a Mo$_3$Ir/ZrO$_2$ gate stack, with 4.5 O/nm² at the interface was studied in ML-r2SCAN meta-GGA (remark: a learned potential made the glass; this method failed a lab check), where its effective work function equals 4.43 eV.
Ba(110) bonded to CeO$_2$(111) was studied in ML-r²SCAN+rVV10 with HSE06 band edges, where its electron barrier equals 0.65 eV.
Na$_2$P$_2$S$_6$ [Imma] (at 300 K) was studied in ML-r²SCAN+rVV10, where its isotopically pure lattice thermal conductivity equals 0.80 W/(m K).
the Pd(OH)$_2$ bilayer was studied in ML-r²SCAN+rVV10 (remark: this method failed a lab check), where its work of separation equals 0.729 J/m².
TbAs(100) on top of SiO$_2$(101) [I$\bar{4}$2d] was studied in ML-r²SCAN+rVV10 (remark: this method failed a lab check), where its work of separation equals 1.75 J/m².
Within ML-r²SCAN+D3, amorphous Al10Sb11Se61Te18 (remark: a learned potential made the glass) is found to have a formation energy of -0.18 eV/atom.
Within ML-r²SCAN with HSE06 band edges, interstitial Ga in In3GaO6 [R-3] (remark: further charges may be stable) is found to have a transition level above valence band (+1/0) of 2.94 eV.
PbSnI4 [C2/m] was studied in ML-r²SCAN+rVV10, where its predicted band gap equals 2.11 eV.